Approximate values from a learned model for known or invented materials (not first-principles results)

tetragonal K2PtCl4(001) grown on cubic Cs2TeCl6(111) / ML-r2SCAN+rVV10 (remark: this method failed a lab check) / work of separation per unit area 0.23 J/m^2
Co–Ta–Zr metallic glass (61 at.% Co, 29 at.% Ta and 10 at.% Zr) / ML-r2SCAN meta-GGA (remark: a learned potential made the glass; the modulus is about 15% above a fully relaxed glass's) / E 146 GPa
ScHfIrZn (F-43m, No. 216), (331) surface / an ML model of the study of adsorption in HSE06 (starting from r2SCAN's structures) / HSE06 adsorption energy of H -0.95 eV
junction between GaAs1−xSbx (x = 0.125) and InxAl1−xP (x = 0.875) (substrate: InP(001)) / ML-HSE06 + spin-orbit coupling (remark: this method failed a lab check) / conduction band lineup (In0.875Al0.125P measured from GaAs0.875Sb0.125) 0.29 eV
LaCoFe2 (P2_1/m, No. 11) / ML-r2SCAN meta-GGA / ω_p 2.36 eV
Hf2Sc3TiAl3Se15 (Amm2, No. 38) / ML-r2SCAN meta-GGA / static dielectric constant κ 16.2
amorphous Ge29As71 / ML-r2SCAN+rVV10 (remark: a learned potential made the glass) / E 40.3 GPa
a-SiPbMgOx (Si:Pb:Mg = 70:16:14) / ML-r2SCAN+rVV10 (remark: a learned potential made the glass) / energy of formation from the elements -2.78 eV per atom
BaMgZnN2 (P3m1, No. 156) / ML-r2SCAN meta-GGA / static dielectric constant κ 22.6
AgS2IO8 (C2/m, No. 12), (11-1) surface, from the bulk band edges / ML-r2SCAN meta-GGA / E_vac − E_VBM 7.25 eV
Ba5Br2Cl3O10 (C2/m), (20-1) surface, from the bulk band edges / ML-HSE06 hybrid DFT / E_vac − E_VBM 5.67 eV
Ga3Se8 (R-3, No. 148), (3-1-21) surface / ML-r2SCAN+rVV10 / surface energy σ 0.27 J/m^2